ML estimates for materials that may not exist (not simulated directly).

| Compound | Symmetry | Functional | Result |
|---|---|---|---|
| Zr2N2S | P63/mmc | ML-DFT-r2SCAN | r2SCAN electronic dielectric constant 8.7 |
| MgCd₂ZnSe₄ | I4̄ | ML-r2SCANh | high-frequency relative permittivity 5.50 |
| Bi(CrO₄)₂·4H₂O | Fddd | ML-r2SCAN and r2SCAN+rVV10 | high-frequency relative permittivity 3.74 |
| AgInGa₂O₄ | P6̄m2 | ML-DFT-HSE06 | high-frequency relative permittivity 5.26 |
| Ag₂In₂SiS₆ | Cc | ML-DFT-r2SCAN | high-frequency relative permittivity 5.91 |
| ordered Ba₀.₇₅Sr₀.₂₅F₂ | R3m | ML-DFT-r2SCAN | r2SCAN electronic dielectric constant 2.27 |
| BaBi₂Te₄ | P2₁3 | ML-DFT-HSE06 | high-frequency relative permittivity 14.1 |
| CaMgSmPN4 | P-1 | ML-DFT-r2SCAN | r2SCAN electronic dielectric constant 5.37 |
| Th₃N₄ | R3̄m | ML-DFT-r2SCAN | high-frequency relative permittivity 8.1 |
| HoWB₄ | Pbam | ML-DFT-HSE06 | high-frequency relative permittivity 26.5 |
| Cu2AlPtO4 | P-3m1 | ML-r2SCAN+U and HSE06 | high-frequency relative permittivity 6.30 |
| GdYGaAlO₆ | P1̄ | ML-DFT-HSE06 | high-frequency relative permittivity 3.90 |
| BaFe₂(As₂O₇)₂ | C2/c | ML-r2SCAN+U and HSE06 | high-frequency relative permittivity 3.31 |
| Cd2Re3I5N3Cl5 | C2/c | ML-DFT-r2SCAN | high-frequency relative permittivity 4.97 |
| CsSrF₃ | C2/c | ML-r2SCAN+U and HSE06 | high-frequency relative permittivity 2.08 |
| Al₂ZnGa₂HgSe₈ | I4̄ | ML-r2SCAN and r2SCAN+rVV10 | high-frequency relative permittivity 6.64 |